Se(10-10) (P3121)/Al2O3(0001) (R-3c) interface by ML-r2SCAN+rVV10 with HSE06 band edges => valence offset (film less substrate) 1.65 eV
Fm-3m KI(100) on I41/amd TbVO4(110) by ML-r2SCAN+rVV10 with HSE06 band edges (remark: 4f levels left out) => valence offset (film less substrate) 2.27 eV
GeTe(11-20) (R3m)/La2Hf2O7(110) (Fd-3m) interface by ML-r2SCAN+rVV10 with HSE06 band edges => valence offset (film less substrate) 3.22 eV
PbTiO3(100) (P4mm)/Ba3MgNb2O9(01-11) (P-3m1) interface by ML-r2SCAN+rVV10 with HSE06 band edges => valence offset (film less substrate) 1.19 eV
I-42d ZnGeAs2(100) on P-43m Cu3TaTe4(100) by ML-r2SCAN+rVV10 with HSE06 band edges => valence offset (film less substrate) 0.65 eV
Fd-3m ZnGa2O4(111) on P-3m1 Ho2O2Se(0001) by ML-r2SCAN+rVV10 with HSE06 band edges (remark: 4f levels left out) => valence offset (film less substrate) -2.62 eV
MgNb2O6(010) (Pbcn)/Si(111) (Fd-3m) interface by ML-r2SCAN+rVV10 with HSE06 band edges => valence offset (film less substrate) -4.02 eV
Pmn21 Cu2ZnSiS4(110) on Fm-3m CaSe(100) by ML-r2SCAN+rVV10 with HSE06 band edges => valence offset (film less substrate) 0.13 eV
CaHI(001) (P4/nmm)/Y2SiO5(10-1) (C2/c) interface by ML-r2SCAN+rVV10 with HSE06 band edges => valence offset (film less substrate) 1.13 eV
Mg2Si(111) (Fm-3m)/BaTe2(100) (I4/mcm) interface by ML-r2SCAN+rVV10 with HSE06 band edges => valence offset (film less substrate) 0.12 eV
CaGe2O5(010) (P-1)/Si2N2O(110) (Cmc21) interface by ML-r2SCAN+rVV10 with HSE06 band edges => valence offset (film less substrate) -1.25 eV
SnTe(100) (Fm-3m)/GaP(110) (F-43m) interface by ML-r2SCAN+rVV10 with HSE06 band edges => valence offset (film less substrate) 0.98 eV
PrOI(001) (P4/nmm)/MgH2(110) (P42/mnm) interface by ML-r2SCAN+rVV10 with HSE06 band edges (remark: 4f levels left out) => valence offset (film less substrate) 0.18 eV
P4/nmm BiOF(001) on I-42m Ag2ZnSnS4(001) by ML-r2SCAN+rVV10 with HSE06 band edges => valence offset (film less substrate) -2.32 eV
RuSb2(010) (Pnnm)/MgGeAs2(100) (I-42d) interface by ML-r2SCAN+rVV10 with HSE06 band edges => valence offset (film less substrate) 0.00 eV
Cu2ZnGeSe4(001) (I-42m)/CaSc2O4(001) (Pnma) interface by ML-r2SCAN+rVV10 with HSE06 band edges => valence offset (film less substrate) 2.28 eV
Cu2O(111) (Pn-3m)/LuPO4(110) (I41/amd) interface by ML-r2SCAN+rVV10 with HSE06 band edges => valence offset (film less substrate) 3.51 eV
I-42m Zr3GeO8(001) on F-43m InAs(110) by ML-r2SCAN+rVV10 with HSE06 band edges => valence offset (film less substrate) -3.45 eV
LiRhO2(0001) (R-3m)/Ca2Pt3O8(0001) (R-3m) interface by ML-r2SCAN+rVV10 with HSE06 band edges => valence offset (film less substrate) 0.16 eV
BiOF(001) (P4/nmm)/Sb2Te3(0001) (R-3m) interface by ML-r2SCAN+rVV10 with HSE06 band edges => valence offset (film less substrate) -2.72 eV
SrN6(113) (Fddd)/PbSe(100) (Fm-3m) interface by ML-r2SCAN+rVV10 with HSE06 band edges => valence offset (film less substrate) -2.53 eV
AlInP2(100) (P-4m2) [zincblende (110)]/ZrO2(110) (Fm-3m) interface by ML-r2SCAN+rVV10 with HSE06 band edges => valence offset (film less substrate) 3.19 eV
MgGeAs2(100) (I-42d)/SnF3(100) (Fm-3m) interface by ML-r2SCAN+rVV10 with HSE06 band edges => valence offset (film less substrate) 2.56 eV
Ca2Ge(001) (Pnma)/BaSiF6(10-10) (R-3m) interface, fit 2 by ML-r2SCAN+rVV10 with HSE06 band edges => valence offset (film less substrate) 7.04 eV
SiGe(110) (F-43m)/BaSiN2(010) (Cmce) interface by ML-r2SCAN+rVV10 with HSE06 band edges => valence offset (film less substrate) 0.27 eV
ScNiSb(110) (F-43m)/Sr3SiO(100) (Pnma) interface by ML-r2SCAN+rVV10 with HSE06 band edges => valence offset (film less substrate) 0.03 eV
GaSe(0001) (P63/mmc)/Cu2CdGeTe4(001) (I-42m) interface by ML-r2SCAN+rVV10 with HSE06 band edges => valence offset (film less substrate) -0.98 eV
BaTe3(001) (P-421m)/Li2Se(111) (Fm-3m) interface by ML-r2SCAN+rVV10 with HSE06 band edges => valence offset (film less substrate) -0.95 eV
F-43m GaSb(110) on Pmn21 Cu2CdSiS4(010) by ML-r2SCAN+rVV10 with HSE06 band edges => valence offset (film less substrate) 1.27 eV
InSb(110) (F-43m)/Ag2BaS2(0001) (P-3m1) interface by ML-r2SCAN+rVV10 with HSE06 band edges => valence offset (film less substrate) 0.96 eV
NaI(100) (Fm-3m)/Ba2SnO4(001) (I4/mmm) interface by ML-r2SCAN+rVV10 with HSE06 band edges => valence offset (film less substrate) 0.42 eV
Ar(100) (Fm-3m)/BiVO4(010) (Pbcn) interface by ML-r2SCAN+rVV10 with HSE06 band edges => valence offset (film less substrate) -2.91 eV